Estimates for ideal, clean interfaces

We ran ML-estimated r2SCAN+rVV10 on cubic sodium sulfide (110)/trigonal lanthanum oxysulfide (01-11) and found that its ideal work of separation is 0.57 J m-2.
When tetragonal VNi3(101)/cubic yttrium phosphide (100) is calculated with ML-estimated r2SCAN+rVV10, the ideal work of separation is 2.93 J m-2.
We ran ML-estimated r2SCAN+rVV10 on rhombohedral barium titanate (11-20)/cubic zirconium oxysulfide (110) and found that its ideal work of separation is 1.5 J m-2.
We ran ML-estimated r2SCAN+rVV10 on orthorhombic diniobium carbide (100)/bcc lithium(100) and found that its ideal work of separation is 2.25 J m-2.
We ran ML-estimated r2SCAN+rVV10 on orthorhombic BaPdS2(110)/orthorhombic AlInN2(110) [wurtzite (10-10)] and found that its ideal work of separation is 1.11 J m-2.
We ran ML-estimated r2SCAN+rVV10 on tetragonal bismuth oxyselenide (112)/tetragonal strontium molybdate (101) and found that its ideal work of separation is 0.8 J m-2.
When cubic magnesium selenide (100)/tetragonal Ba4Sb2O(001) is calculated with ML-estimated r2SCAN+rVV10, the ideal work of separation is 0.64 J m-2.
We ran ML-estimated r2SCAN+rVV10 on P3121 GaPO4(10-10) on Fm-3m K2Se(111) and found that its ideal work of separation is 0.48 J m-2.
When tetragonal yttrium tetraboride (001)/fcc platinum(100) is calculated with ML-estimated r2SCAN+rVV10, the ideal work of separation is 4.72 J m-2.
We ran ML-estimated r2SCAN+rVV10 on I4/mmm Pt2Si(101) on Pm-3m MgAg(111) and found that its ideal work of separation is 2.55 J m-2.
We ran ML-estimated r2SCAN+rVV10 on Fd-3m PrPt2(111) on P6/mmm La10Si8O3(10-10) and found that its ideal work of separation is 2.61 J m-2.
We ran ML-estimated r2SCAN+rVV10 on the barium oxide (001) (rock salt structure)–hafnium(0001) interface (remark: this method failed a lab check: a work of adhesion's change between two substrates) and found that its ideal work of separation is 1.46 J m-2.
When hafnium oxide (001) [Pbca]/monoclinic indium tantalate (010) is calculated with ML-estimated r2SCAN+rVV10, the ideal work of separation is 2.43 J m-2.
When orthorhombic AlInN2(110) [wurtzite (10-10)]/tetragonal nickel fluoride (101) is calculated with ML-estimated r2SCAN+rVV10, the ideal work of separation is 1.04 J m-2.
When Pm-3m NbO(100) on Fm-3m PmPo(100) is calculated with ML-estimated r2SCAN+rVV10, the ideal work of separation is 1.91 J m-2.
When Fm-3m BaTe(100) on F-43m GaP(110) is calculated with ML-estimated r2SCAN+rVV10, the ideal work of separation is 0.38 J m-2.